ML-hybrid DFT (HSE06) predicts that ordered K0.75Li0.25Br (space group No. 167) has an estimated band gap of 5.51 eV.
ML-DD-RSH-CAM gives a Te-on-Y antisite defect in YCu3Te3 (space group No. 148) (remark: further charges may be stable) a (1+/0) donor level above the valence band of 0.18 eV.
an ML model of a dielectric-dependent hybrid + SOC gives the BaGe0.5Sn0.5O3/PbSnO3 heterojunction, strained to Ba0.5Pb0.5TiO3 (001) (remark: this method failed a lab check) a CBO (PbSnO3 − BaSn0.5Ge0.5O3) of 1.87 eV.
ML-DFT (r2SCAN) predicts that Y5Ge3 (space group No. 140) has an orientation-averaged linear expansion coefficient α(300 K) of 11.9 10⁻⁶/K.